Estimates from a network trained on simulations for known or invented materials (not first-principles results).

Q: What does ML-r²SCAN+U give for TiTe2O6 (#14)?
A: The highest longitudinal phonon frequency at gamma is 866 cm-1.

Q: What does ML-r²SCAN+U give for FeBiSr2O6 (#11)?
A: The highest longitudinal phonon frequency at gamma is 692 cm-1.

Task: estimate the ML-r²SCAN+rVV10 result for LaCaPS (#160).
Answer: highest longitudinal phonon frequency at gamma 325 cm-1

Q: What does ML-r²SCAN+rVV10 give for SrLiAs (#31)?
A: The highest longitudinal phonon frequency at gamma is 391 cm-1.

Q: What does ML-r2SCAN meta-GGA give for Ag8Al6Cs2Te5Se9 (#2)?
A: The highest longitudinal phonon frequency at gamma is 396 cm-1.

Q: What does ML-r²SCAN+rVV10 give for Cs3Y3PuSe8 (R-3m)?
A: The highest longitudinal phonon frequency at gamma is 223 cm-1.

Q: What does ML-r2SCAN meta-GGA give for AgAl3As2S2 (P-4m2)?
A: The highest longitudinal phonon frequency at gamma is 472 cm-1.

Task: estimate the ML-r²SCAN+U result for tondiite (Cu3MgO6H6Cl2).
Answer: highest longitudinal phonon frequency at gamma 3715 cm-1

Q: What does ML-r2SCAN meta-GGA give for SrK6O4 (#186)?
A: The highest longitudinal phonon frequency at gamma is 424 cm-1.

Task: estimate the ML-r2SCAN meta-GGA result for ZnCaO2 (#166).
Answer: highest longitudinal phonon frequency at gamma 617 cm-1

Q: What does ML-r2SCAN meta-GGA give for Cu3Rb3P2 (#166)?
A: The highest longitudinal phonon frequency at gamma is 387 cm-1.

Q: What does ML-r²SCAN+rVV10 give for GaCdAgSe3 (#8)?
A: The highest longitudinal phonon frequency at gamma is 273 cm-1.